{"formula": "intermetallic HfTa5Co6", "sg": "P2/m, No. 10", "xc": "ML-r2SCAN", "reflectance at a wavelength of 550 nm [%]": 49.6}
{"formula": "intermetallic Ba7Ag3", "sg": "C2/m, No. 12", "xc": "ML-r2SCAN", "reflectance at a wavelength of 550 nm [%]": 56.5}
{"formula": "intermetallic Ti5NbPd2", "sg": "P-4m2, No. 115", "xc": "ML-r2SCAN", "reflectance at a wavelength of 550 nm [%]": 64.3}
{"formula": "lanthanum rhodium zinc silicide (La2Rh3ZnSi4)", "sg": "P-4m2, No. 115", "xc": "ML-r2SCAN", "reflectance at a wavelength of 550 nm [%]": 44.7}
{"formula": "Zr4Sb3", "sg": "I-43d", "xc": "ML-r2SCAN", "reflectance at a wavelength of 550 nm [%]": 42.8}
{"formula": "intermetallic Hf2Fe3Pt3", "sg": "Pmmm, No. 47", "xc": "ML-r2SCAN", "reflectance at a wavelength of 550 nm [%]": 56.8}
{"formula": "SrCd2Sn2", "sg": "C2/m", "xc": "ML-r2SCAN", "reflectance at a wavelength of 550 nm [%]": 58.9}
{"formula": "Nb2CSb2", "sg": "R-3m, No. 166", "xc": "ML-r2SCAN", "reflectance at a wavelength of 550 nm [%]": 54.5}
{"formula": "cerium copper germanide (CeCuGe)", "sg": "P-1, No. 2", "xc": "ML-r2SCAN", "reflectance at a wavelength of 550 nm [%]": 47.1}
{"formula": "Ba12PtSn3", "sg": "P4/mmm", "xc": "ML-r2SCAN", "reflectance at a wavelength of 550 nm [%]": 45.0}
{"formula": "zirconium aluminum nitride (Zr4AlN2)", "sg": "Cmcm, No. 63", "xc": "ML-r2SCAN", "reflectance at a wavelength of 550 nm [%]": 48.1}
{"formula": "intermetallic BaNa3Mg11Au3", "sg": "P21/m, No. 11", "xc": "ML-r2SCAN", "reflectance at a wavelength of 550 nm [%]": 75.0}
{"formula": "barium manganese cadmium phosphide (BaMnCdP)", "sg": "P4/nmm, No. 129", "xc": "ML-r²SCAN+rVV10", "reflectance at a wavelength of 550 nm [%]": 37.4}
{"formula": "CuTe", "sg": "Cmcm", "xc": "ML-r2SCAN", "reflectance at a wavelength of 550 nm [%]": 28.4}
{"formula": "intermetallic Ir6Ga5Mg", "sg": "Immm, No. 71", "xc": "ML-r2SCAN", "reflectance at a wavelength of 550 nm [%]": 45.8}
{"formula": "intermetallic Zr2Au3Zn3", "sg": "R3m, No. 160", "xc": "ML-r2SCAN", "reflectance at a wavelength of 550 nm [%]": 46.8}